Estimated by a model fitted to DFT

Formula  Space group  Case  Functional  Remark  Result
alpha-aluminum(III) oxide  -  complex formed by a zirconium substitutional on aluminum and a rhenium substitutional on aluminum (Zr_Al–Re_Al)  estimated HSE06  shallow levels aren't counted  (2−/3−) charge transition level above the VBM 7.81 eV
wurtzite aluminium nitride  -  complex formed by a vanadium interstitial and a tin substitutional on aluminum  ML-HSE06  shallow levels aren't counted  (3+/2+) charge transition level above the VBM 1.95 eV
HfZrO4  Pc  Ti on Hf's site next to Zn on Hf's site, an ordered alloy  ML-predicted HSE06  shallow levels aren't counted  (−/2−) charge transition level above the VBM 1.22 eV
bixbyite In2O3  Ia-3  Mn on In's site next to interstitial Na  ML-predicted HSE06  -  binding energy (energy released on pairing) for EF = Ev + Eg/2 0.01 eV
wurtzite zinc monoxide  No. 186  complex formed by a rhenium substitutional on zinc and a nitrogen substitutional on oxygen (Re_Zn–N_O)  ML-predicted HSE06  shallow levels aren't counted  (2+/+) charge transition level above the VBM 1.68 eV
4H-carborundum  No. 186  complex formed by a carbon self-interstitial and a fluorine substitutional on carbon (C_i–F_C)  estimated HSE06  -  binding energy (energy released on pairing) for neutral pair from neutral constituents 4.99 eV
alpha-tin(II) oxide  No. 129  complex formed by a sodium substitutional on tin and an aluminum substitutional on tin (Na_Sn–Al_Sn)  ML-HSE06  -  binding energy (energy released on pairing) for neutral pair from neutral constituents 0.64 eV
zinc-blende GaAs  F-43m  La on Ga's site next to Zr on Ga's site  ML-estimated HSE06  -  binding energy (energy released on pairing) for n-type limit, EF = Ec 0.05 eV
h-BN  P63/mmc  Mo on B's site next to N on B's site  surrogate HSE06  -  binding energy (energy released on pairing) for (Mo_B-N_B)′ formed from Mo_B′ + N_B^× 2.04 eV
low quartz (silicon(IV) oxide)  -  complex formed by an iodine substitutional on oxygen and an aluminum substitutional on silicon (I_O–Al_Si)  estimated HSE06  shallow levels aren't counted  (+/0) charge transition level above the VBM 1.87 eV
diamond cubic Si  Fd-3m  interstitial Fe next to interstitial Mn  ML-HSE06  shallow levels aren't counted  (2+/+) charge transition level below the CBM 0.8 eV
garnet Y3Al5O12  -  carbon hopping between interstitial positions, q=+2  ML-predicted r2SCAN  -  migration barrier 1.26 eV
zinc-blende indium monophosphide  -  complex formed by an indium vacancy and a germanium substitutional on indium (V_In–Ge_In)  ML-HSE06  -  binding energy (energy released on pairing) for neutral pair from neutral constituents 1.23 eV
C54 titanium disilicide  -  V_Si-mediated Ni_Si diffusion  ML-r2SCAN  -  migration barrier 1.23 eV
rhombohedral LaAlO3  R-3c  Sn on La's site next to interstitial Be  ML-estimated HSE06  shallow levels aren't counted  (3+/+) charge transition level above the VBM 3.37 eV
zinc-blende ZnTe  -  complex formed by a zinc vacancy and a niobium substitutional on zinc (V_Zn–Nb_Zn)  ML-HSE06  -  binding energy (energy released on pairing) for (Nb_Zn-V_Zn)′ formed from Nb_Zn^• + V_Zn′′ 0.72 eV